| Formula | Space group | Functional | Energy separation between the two highest valence bands [eV] |
|---|---|---|---|
| Tb$_{3}$WO$_{6}$(AlO$_{3}$) | No. 173 | ML-r2SCAN | 0.007 |
| Se$_{22}$H$_{26}$O$_{6}$S | No. 38 | ML-r2SCAN+rVV10 | 0.075 |
| Fr$_{3}$Ce$_{2}$SnF$_{15}$ | No. 14 | ML-r2SCAN | 0.000 |
| S$_{2}$Co$_{2}$O$_{7}$ | No. 28 | ML-r2SCAN | 0.004 |
| Na$_{8}$LuSiRhO$_{9}$ | No. 148 | ML-r2SCAN | 0.005 |
| YAsH2Br2Cl2 | Pca21 | ML-r2SCAN+rVV10 | 0.056 |
| C$_{6}$H$_{3}$N$_{3}$O$_{2}$Se | No. 14 | ML-r2SCAN+rVV10 | 0.001 |
| SrCa$_{4}$Ti$_{8}$Hg$_{3}$O$_{24}$ | No. 94 | ML-r2SCAN | 0.001 |
| Y$_{6}$Mg$_{28}$Sn$_{2}$Te$_{38}$S$_{3}$ | No. 58 | ML-r2SCAN+rVV10 | 0.004 |
| Mg$_{2}$Sc$_{2}$Se$_{5}$ | No. 164 | ML-r2SCAN+rVV10 | 0.004 |
| MgAg$_{2}$SnSe$_{4}$ | No. 23 | ML-r2SCAN+rVV10 | 0.582 |
| RbPbIF$_{2}$ | No. 127 | ML-r2SCAN+rVV10 | 0.483 |
| Cu2TeBr6 | R-3 | ML-r2SCAN+rVV10 | 0.005 |
| TlY$_{2}$IO$_{8}$ | No. 65 | ML-r2SCAN | 0.154 |
| Ge3H6AuIB2S | P-1 | ML-r2SCAN+rVV10 | 0.203 |
| RbAgZrF$_{6}$ | No. 163 | ML-r2SCAN | 0.000 |